# A fitted model's guesses for materials that may not exist (not simulated directly)

1. cubic AgF4V (Fd-3m, #227): ML-r2SCAN and HSE06 clamped-ion dielectric permittivity ε(∞) 2.55
2. tetragonal Ir5Sc6 (I4/mmm, #139): ML-r2SCAN+rVV10 compression modulus 149 GPa
3. hexagonal B6Ca3Pt8 (P-62m, #189): ML-r²SCAN bulk resistivity at room temperature 48 micro-ohm cm
4. AgInTe2 (I-42d), Ag on In's site, in the growth that favours it most: ML-r2SCAN with HSE06 band edges (remark: further charges may be stable) formation energy with the Fermi level at midgap 0.71 eV
5. GeOxNy glass (O:N = 73:27): ML-r²SCAN (remark: a learned potential made the glass) formation energy -1.61 eV per atom
6. α-CaF2(110)/monoclinic ScAl3N4(010) [wurtzite (11-20)]: ML-r2SCAN+rVV10 with HSE06 band edges valence-band edge of CaF2 above that of ScAl3N4 -4.28 eV
7. monolayer MoSi2N4 supported on Pt(110): ML-r2SCAN+rVV10 energy per unit area to separate the interface into unrelaxed slabs 0.72 J m⁻²
8. Hg3As2S6 (P-3), (10-11) surface: ML-r2SCAN+rVV10 surface energy σ 0.34 J m⁻²
9. rhombohedral S3SeTaTl3(0001) slab (R3m, #160), from the bulk band edges: ML-HSE06 ionization energy 5.38 eV
10. monoclinic Cr3S8TlV2(010) slab (Cm, #8): ML-r²SCAN surface energy σ 0.83 J m⁻²
11. amorphous B64P28Si8 oxide: ML-r2SCAN with HSE06's shift (remark: a learned potential made the glass; this method failed a lab check) estimated Tauc optical gap 7.66 eV
12. NaLiAl3SbTe4 (Imm2): ML-r2SCAN+rVV10 estimated bandgap 1.55 eV
13. β-Al0.5Ga1.5O3/β-Al1.5In0.5O3 heterojunction on a (010) β-Al0.5In0.5GaO3 substrate: an ML model of a dielectric-dependent hybrid + SOC (remark: this method failed a lab check) valence-band edge of β-Al0.5Ga1.5O3 above that of β-Al1.5In0.5O3 0.36 eV
14. orthorhombic Al6As2H2Se7 (P21212, #18): ML-r²SCAN clamped-ion dielectric permittivity ε(∞) 5.49
15. boron subarsenide (AsB6), point defect Sn_As: ML-r2SCAN with HSE06 band edges (remark: further charges may be stable) acceptor ionization energy (0/-1) 1.15 eV
16. interface between LaNi5 and Ge(110): ML-r2SCAN with HSE06 band edges (remark: this method failed a lab check) n-type SBH 0.55 eV